Machine-learning estimates, not calculations

Ba2PCl(10-14) [R-3m] on top of Mg2SiO4(100) [Pnma] was studied in ML-predicted r2SCAN+rVV10, where its work of separation W_sep equals 1.25 J/m2.
TiNiSn(100) [F-43m] on top of CoAl2O4(100) [Fd-3m] was studied in ML-predicted r2SCAN+rVV10, where its work of separation W_sep equals 2.79 J/m2.
Ag2O(110) [Pn-3m] on top of RuGa2(111) [Fddd] was studied in ML-predicted r2SCAN+rVV10, where its work of separation W_sep equals 2.46 J/m2.
Within ML-predicted r2SCAN+rVV10, TaN(10-11) [P-62m] on top of MoC(10-10) [P-6m2] is found to have a work of separation W_sep of 3.88 J/m2.